Estimates, from a fitted model

Columns: ML-estimated melting temperature [kelvins]; ML-estimated energy of formation [eV/atom]; ML-estimated thermal conductivity κ [W m⁻¹ K⁻¹]; ML-estimated Debye θ [K]
MnGd 1300 -0.09 7.0 235
CoGa₈La₂ [P4/mmm] 1300 -0.51 26.3 316
ScRh2F9 1100 -2.57 3.08 332
Mg₅W₃ 1500 0.16 11.6 324
FeAg(PS₃)₂ 960 -0.40 1.58 231
Cd0.91Au0.09 [P63/mmc] 630 -0.05 55 165
Sr₂ZrIn₂O₇ 2200 -2.85 2.33 447
KRb₂YbF₆ 1300 -3.54 1.69 266